Rough figures, taken from calculations and perturbed at random

1. θ-aluminum oxide, N$_{\mathrm{O}}$-F$_{\mathrm{O}}$ associate: approximate HSE06 hybrid DFT (+/0) donor level below the conduction band 5.23 eV
2. monoclinic zirconium dioxide, Hf$_{\mathrm{Zr}}$-Al$_{\mathrm{Zr}}$ associate: approximate HSE06 hybrid DFT binding energy E$_b$ (neutral defects, isolated defects minus complex) 0.37 eV
3. wurtzite gallium(III) nitride (P6$_3$mc), N$_{\mathrm{i}}$-Sc$_{\mathrm{Ga}}$ associate: approximate HSE06 hybrid DFT (+/0) donor level above the valence band 1.42 eV
4. hafnia (Pca2$_1$), v$_{\mathrm{O}}$-Zr$_{\mathrm{Hf}}$ associate: approximate HSE06 hybrid DFT binding energy E$_b$ (Zr$_{\mathrm{Hf}}^{0}$ + v$_{\mathrm{O}}^{0}$ → (Zr$_{\mathrm{Hf}}$-v$_{\mathrm{O}}$)$^{0}$, isolated defects minus complex) 0.13 eV